Compound & Method & Remark & Energy of formation per atom [eV atom⁻¹] \\
\hline
a-Al$_{0.44}$Y$_{0.31}$Zr$_{0.25}$O$_{1.625}$ & ML-DFT (r2SCAN) & a learned potential made the glass & -3.37 \\
amorphous Ge60Sb15Si5S20 & ML-r2SCAN+D3 & a learned potential made the glass & -0.05 \\
a-SiYO$_{x}$N$_{y}$ (Si:Y = 82:18, O:N = 62:38) & ML-DFT (r2SCAN) & a learned potential made the glass & -2.28 \\
amorphous Ga51Y49 oxide & ML-DFT (r2SCAN) & a learned potential made the glass & -2.94 \\
a-SiAlO$_{x}$N$_{y}$ (Si:Al = 56:44, O:N = 65:35) & ML-DFT (r2SCAN) & a learned potential made the glass & -2.27 \\
amorphous Sb82Ta18 oxynitride with 22% N & ML-DFT (r2SCAN) & a learned potential made the glass & -1.59 \\
amorphous Ge44As15Si7Se34 & ML-r2SCAN+D3 & a learned potential made the glass & -0.05 \\
a-Ge$_{0.38}$Si$_{0.1}$Se$_{0.52}$ & ML-r2SCAN+D3 & a learned potential made the glass & -0.18 \\
amorphous Ge9Sb12S46Te33 & ML-r2SCAN+D3 & a learned potential made the glass & -0.07 \\
amorphous Al38La21Si22Ta19 oxide & ML-DFT (r2SCAN) & a learned potential made the glass & -3.21 \\
a-Mg$_{0.5}$Si$_{0.39}$Al$_{0.11}$O$_{1.445}$ & ML-DFT (r2SCAN) & a learned potential made the glass & -2.95 \\
a-Si$_{0.18}$Te$_{0.56}$S$_{0.26}$ & ML-r2SCAN+D3 & a learned potential made the glass & -0.19 \\